Values estimated by a neural network for real and hypothetical materials.

According to ML-r2SCAN with HSE06 band edges, Ni2B on Si(111) (remark: this method failed a lab check) has an n-SBH of 0.6 eV.

According to ML-HSEsol, CrZr2Ir2AgAsHg2 (space group #44) has a predicted energy band gap of 0.0 eV.

At the ML-DFT-HSE06 level, C15H18O2 (space group #2) shows a predicted energy band gap of 4.3 eV.

At the ML-r2SCAN+rVV10 level, 1L-ZrSe2 on a zinc(0001) electrode shows a Wad (unrelaxed) of 0.6 J/m².

At the ML-HSE06 + SOC level, the Ga0.625Al0.375As/Sn0.0625Ge0.9375 heterojunction on InP(001) (remark: this method failed a lab check) shows an Ev(Al0.375Ga0.625As) - Ev(Ge0.9375Sn0.0625) of -0.7 eV.

According to an ML model of a dielectric-dependent hybrid + SOC, AgNbO3/SrHf0.5Sn0.5O3 on AgTaO3(001) (remark: this method failed a lab check) has an Ev(AgNbO3) - Ev(SrHf0.5Sn0.5O3) of 1.5 eV.

According to ML-r2SCAN with HSE06 band edges, a pentatantalum trisilicide/gallium phosphide (110) Schottky junction (remark: this method failed a lab check) has an n-SBH of 1.1 eV.

At the ML-r2SCAN with HSE06's shift level, a-Si22Te48Se30 (at.%) (remark: a learned potential made the glass; this method failed a lab check) shows a predicted Tauc optical gap of 1.0 eV.

At the ML-DFT-r2SCAN level, AgAsSO6 (space group #149) (remark: without LO-TO splitting) shows a highest-frequency Γ mode without LO–TO splitting of 889 cm⁻¹.

At the ML-DFT-HSE06 level, Pb2BiAlS5 (space group #36) shows an electronic dielectric constant of 8.

At the ML-DFT-r2SCAN level, the (111) facet of VS(S2) (space group #15) shows an ionization potential (IP) of 5.1 eV.

At the ML-DFT-r2SCAN level, Gd2IBrF4 (space group #62) shows a hole eff. mass of 1.6 mₑ.